Approximate values from a learned model for possibly hypothetical materials (not simulated directly)

We ran ML-r2SCAN on triclinic Zr2Cr3Ag3S10 (P-1, triclinic) and found that its mean electron effective mass is 1.70 electron masses.
We ran ML-r2SCAN on a neutral Ti vacancy in Ti2Pd2InGa (P-6m2) (Ti-rich) and found that its formation energy is 1.56 eV.
We ran ML-r2SCAN on triclinic Ca5MgWO6F6(101) surface (P1, triclinic) and found that its surface energy is 0.74 J/m².
We ran ML-r²SCAN with HSE06's shift on amorphous Si88Y9La3 oxide (remark: a learned potential made the glass; this method failed a lab check) and found that its estimated Tauc gap is 6.76 eV.
When Tc3Co4Ge (I4/mmm) is calculated with ML-r2SCAN, the mean linear thermal expansion at 300 K is 9.1 ppm/K.
We ran ML-r2SCAN on PrAlGeH (P4/nmm) and found that its resistivity at 300 K is 33.3 μΩ cm.
When triclinic LiYZr11O23 (P1, triclinic) is calculated with ML-r2SCAN, the shear modulus is 80 GPa.
When TiW(110) [Fd-3m] [bcc (110)]/PrN(100) [Fm-3m] is calculated with ML-r²SCAN+rVV10 with HSE06 band edges (remark: this method failed a lab check; 4f levels left out), the electron barrier is -0.51 eV.
When the largely disordered NCr–a-ZrO2 interface is calculated with ML-r2SCAN (remark: a learned potential made the glass; this method failed a lab check), the effective work function is 3.93 eV.
When a phosphorus-site vacancy in tetragonal BeZnP4 (P41, tetragonal) (in the growth regime where the defect forms most readily) is calculated with ML-r²SCAN with HSE06 band edges (remark: further charges may be stable), the formation energy with Fermi level in mid gap is 2.41 eV.
When bilayer MoNCl3 is calculated with ML-r²SCAN+rVV10 (remark: this method failed a lab check), the work of separation is 0.161 J/m².
When triclinic NdZn2GeBO7 (P1, triclinic) is calculated with ML-r2SCAN, the mean electron effective mass is 0.44 electron masses.
We ran ML-r²SCAN+rVV10 on a neutral gold-site vacancy in tetragonal AuHg2InS4 (I-42m, tetragonal) (under gold-rich conditions) and found that its formation energy is 0.66 eV.
When monoclinic Ra2Bi2O2Te3 (C2/m, monoclinic) is calculated with ML-r²SCAN+rVV10, quasi-harmonic to first order, the mean linear thermal expansion at 300 K by r2SCAN is 15.7 10⁻⁶/K.
When amorphous Sn65Ga18W17 oxide is calculated with ML-r2SCAN (remark: a learned potential made the glass), the static dielectric constant is 13.8.
When rhombohedral K6CdAs2Se (R-3m, rhombohedral) is calculated with ML-r²SCAN+rVV10, the estimated band gap is 1.07 eV.
We ran ML-r2SCAN on Mn7CoBP3 (P42/mmc) and found that its plasma frequency is 2.13 eV.
When amorphous Bi0.37Ge0.29Ta0.24La0.1O1.88 is calculated with ML-r²SCAN with HSE06's shift (remark: a learned potential made the glass; this method failed a lab check), the estimated Tauc gap is 4.12 eV.
When amorphous Nb0.59Hf0.35Ta0.06O2.32 is calculated with ML-r²SCAN with HSE06's shift (remark: a learned potential made the glass; this method failed a lab check), the estimated Tauc gap is 4.28 eV.
When I-42d ZnGeP2(100) on I-42d CuGaS2(101) is calculated with ML-r²SCAN+rVV10 with HSE06 band edges, the valence offset (film less substrate) is 0.35 eV.
We ran ML-RPBE on the (130) surface of BSc2O4 (Cmcm) and found that its adsorption energy of COOH by RPBE is -1.57 eV.
We ran ML-r²SCAN+rVV10 on rhombohedral BaCdAlBi2 (R-3m, rhombohedral) and found that its shear modulus is 16.3 GPa.
When tetragonal CaNiSnO4 (I41/a, tetragonal) is calculated with ML-r²SCAN+U, the estimated band gap is 2.21 eV.
When a tungsten atom occupying an yttrium lattice site in rhombohedral YCuO2 (R-3m, rhombohedral) (in the growth regime where the defect forms most readily) is calculated with ML-r²SCAN with HSE06 band edges (remark: further charges may be stable), the formation energy with Fermi level in mid gap is 4.45 eV.